According to ML-r²SCAN+rVV10 with HSE06 band edges, R3̄m Sb₂Te₂Se(0001) covered by Cmcm TiSi₂(010) (remark: this method failed a lab check) has a Schottky barrier Φ_n of -0.39 eV.
At the ML-r²SCAN+rVV10 with HSE06 band edges level, P6₃mc BeO(101̄0) covered by P6₃/mmc NiSb(101̄0) (remark: this method failed a lab check) shows a Schottky barrier Φ_n of 5.58 eV.
According to ML-r²SCAN+rVV10 with HSE06 band edges, Cmce FeSi₂(110) covered by P6̄m2 TaN(101̄0) (remark: this method failed a lab check) has a Schottky barrier Φ_n of 0.92 eV.
At the ML-r²SCAN+rVV10 with HSE06 band edges level, P3̄m1 Ba₃MgNb₂O₉(112̄0) covered by Im3̄m Ta(110) (remark: this method failed a lab check) shows a Schottky barrier Φ_n of 0.19 eV.
At the ML-r²SCAN+rVV10 with HSE06 band edges level, Pm-3m PrCd(110) on Fd-3m Ge(111) (remark: this method failed a lab check; 4f levels left out) shows a Schottky barrier Φ_n of 0.50 eV.
According to ML-r²SCAN+rVV10 with HSE06 band edges, P2₁/m ZrSe₃(001) covered by I4/mmm Pt₂Si(101) (remark: this method failed a lab check) has a Schottky barrier Φ_n of 0.26 eV.
At the ML-r²SCAN+rVV10 with HSE06 band edges level, R3̄m TlSbTe₂(011̄2) covered by Pnma NiSi(011) (remark: this method failed a lab check) shows a Schottky barrier Φ_n of 0.01 eV.
At the ML-r²SCAN+rVV10 with HSE06 band edges level, Pnma YCuS₂(100) covered by Fm3̄m Ag(100) (remark: this method failed a lab check) shows a Schottky barrier Φ_n of 0.76 eV.
At the ML-r²SCAN+rVV10 with HSE06 band edges level, P63/mmc V2AlC(0001) on Fm-3m NiO(100) (remark: this method failed a lab check) shows a Schottky barrier Φ_n of 2.25 eV.
At the ML-r²SCAN+rVV10 with HSE06 band edges level, R3̄m MgCN₂(011̄2) covered by I4/mcm Pt₃Ge(101) (remark: this method failed a lab check) shows a Schottky barrier Φ_n of 3.08 eV.
At the ML-r²SCAN+rVV10 with HSE06 band edges level, I4₁/a CaZnF₄(001) covered by Fm3̄m LaSb(100) (remark: this method failed a lab check) shows a Schottky barrier Φ_n of 1.27 eV.
At the ML-r²SCAN+rVV10 with HSE06 band edges level, P6₃mc AlN(101̄0) covered by P4/mmm TiAlN₂(001) [rock salt (100)] (remark: this method failed a lab check) shows a Schottky barrier Φ_n of 2.11 eV.
According to ML-r²SCAN+rVV10 with HSE06 band edges, Pbcn CaNb₂O₆(100) covered by P3̄m1 Ag₂F(101̄0) (remark: this method failed a lab check) has a Schottky barrier Φ_n of 2.76 eV.
At the ML-r²SCAN+rVV10 with HSE06 band edges level, P2₁/m ZrSe₃(001) covered by Pnma Ir₃Si₄(100) (remark: this method failed a lab check) shows a Schottky barrier Φ_n of 0.20 eV.
According to ML-r²SCAN+rVV10 with HSE06 band edges, Pm-3m TmAu(110) on Ibam SiSe2(110) (remark: this method failed a lab check; 4f levels left out) has a Schottky barrier Φ_n of 0.34 eV.
According to ML-r²SCAN+rVV10 with HSE06 band edges, Ia3̄ Gd₂O₃(110) covered by Im3̄m Ta(100) (remark: this method failed a lab check; 4f levels left out) has a Schottky barrier Φ_n of 0.99 eV.
At the ML-r²SCAN+rVV10 with HSE06 band edges level, C2/m NbAs2(10-1) on Pa-3 RuS2(100) (remark: this method failed a lab check) shows a Schottky barrier Φ_n of 0.35 eV.
At the ML-r²SCAN+rVV10 with HSE06 band edges level, F4̄3m CdSe(110) covered by Fm3̄m Au(111), coincidence cell 2 (remark: this method failed a lab check) shows a Schottky barrier Φ_n of 0.20 eV.
At the ML-r²SCAN+rVV10 with HSE06 band edges level, Pmn2₁ Ag₃PS₄(110) covered by Fd3̄m ZrMo₂(110) (remark: this method failed a lab check) shows a Schottky barrier Φ_n of 1.24 eV.
According to ML-r²SCAN+rVV10 with HSE06 band edges, I4̄2d SiO₂(101) covered by Im3̄m K(110) (remark: this method failed a lab check) has a Schottky barrier Φ_n of 1.76 eV.
According to ML-r²SCAN+rVV10 with HSE06 band edges, P4/mmm TiAl(101) on R-3m RbNdO2(0001) (remark: this method failed a lab check; 4f levels left out) has a Schottky barrier Φ_n of 4.10 eV.
At the ML-r²SCAN+rVV10 with HSE06 band edges level, I4/mmm Sr₂TiO₄(001) covered by Pm3̄m Ni₃Si(100), coincidence cell 2 (remark: this method failed a lab check) shows a Schottky barrier Φ_n of 0.40 eV.
At the ML-r²SCAN+rVV10 with HSE06 band edges level, P4/nmm LaSF(001) covered by P4₂/mnm TaO₂(100), coincidence cell 2 (remark: this method failed a lab check) shows a Schottky barrier Φ_n of -0.22 eV.
According to ML-r²SCAN+rVV10 with HSE06 band edges, P2₁/c As₂Se₃(010) covered by P6₃/mmc Nb₂AlC(0001), coincidence cell 2 (remark: this method failed a lab check) has a Schottky barrier Φ_n of 1.28 eV.